| Crystal | Space group | Case | Theory | Remark | Result |
|---|---|---|---|---|---|
| Ga12Ge17Te71 glass (at.%) | - | - | ML-HSE06 | a learned potential made the glass | predicted E_g excluding tail states 1.28 eV |
| orthorhombic ZrSb4P4Pd18 | #44 | - | ML-r2SCAN | - | room-temperature resistivity 52 μΩ-cm |
| LiPuClF4 | C2/m | interstitial Cl | ML-r²SCAN with HSE06 band edges | further charges may be stable | E(0/-) - E_VBM 1.93 eV |
| BaO(100) [Fm-3m]/K2PtS2(013) [Immm] stack, coincidence cell 2 | - | - | ML-r²SCAN+rVV10 with HSE06 band edges | - | ΔE_v (BaO relative to K2PtS2) -0.47 eV |
| monoclinic BaSr5O6 | #12 | - | ML-r2SCAN | - | static k value 21.6 |
| LaSc0.25Al0.75O3/AgNb0.5Ta0.5O3 heterostructure, coherently strained to (001)-oriented SrTiO3 | - | - | an ML model of a dielectric-dependent hybrid + spin-orbit coupling | this method failed a lab check | ΔE_c (AgTa0.5Nb0.5O3 relative to LaAl0.75Sc0.25O3) -2.68 eV |
| orthorhombic AgBi3 | #63 | vacancy-mediated Bi self-diffusion, path: the easiest | ML-HSE06 on a learned potential's paths | - | diffusion barrier 0.32 eV |
| orthorhombic K3LiAg2S7(101) surface | #72 | from the bulk band edges | ML-r2SCAN | - | ionization energy 4.26 eV |
| Y3Ag4Zn2 | Amm2 | - | ML-r2SCAN | - | incompressibility 77 GPa |
| TlBa2BiS5 | Cmc21 | - | ML-HSE06 | - | predicted energy band gap 1.43 eV |
| orthorhombic InSn2Te4(201) surface | #65 | - | ML-r²SCAN+rVV10 | - | WF 4.73 eV |
| CaMg2As2(0001) [P-3m1]/V2O5(001) [P21/m] stack | - | - | ML-r²SCAN+rVV10 with HSE06 band edges | - | ΔE_v (CaMg2As2 relative to V2O5) 2.31 eV |
| orthorhombic Ra2Lu6W3O20(100) surface | #73 | - | ML-r2SCAN | - | ionization energy 5.39 eV |
| Ba3AlAs3 | Cmce | - | ML-r2SCAN | - | electronic contribution to the dielectric constant from r2SCAN 8.3 |
| orthorhombic YPoBr | #59 | - | ML-r²SCAN+rVV10 | - | conduction-band effective mass 0.74 m_e |
| tetragonal La2FeRhGe2 | #115 | - | ML-r2SCAN | - | incompressibility 66 GPa |
| monoclinic GeIn2F6 | #15 | - | ML-r2SCAN | - | conduction-band effective mass 0.82 m_e |
| TaWV2 | Fm-3m | - | ML-r2SCAN | - | incompressibility 211 GPa |
| rhombohedral LiVF6 | #146 | - | ML-r²SCAN+U+rVV10 | - | predicted energy band gap 3.70 eV |
| interface between Li(110) and Ti5Si3(10−10) (Mn5Si3 type) | - | - | ML-r²SCAN+rVV10 | this method failed a lab check | ideal work of separation 1.99 J/m2 |
| BiVO4(010) [C2/c]/TiN(100) [Fm-3m] | - | - | ML-r²SCAN+rVV10 | this method failed a lab check | ideal work of separation 1.53 J/m2 |
| NbS on a 4H-SiC(0001) substrate | - | - | ML-r²SCAN with HSE06 band edges | this method failed a lab check | E_c − E_F at the interface 0.32 eV |
| Y2ScAg3Mo3W5 | Pm | - | ML-r2SCAN | - | ω_p 3.14 eV |
| α-In2Se3 monolayer (tetrahedral In down) in contact with As(0001) | - | - | ML-r²SCAN+rVV10 | - | unrelaxed work of adhesion 0.23 J/m2 |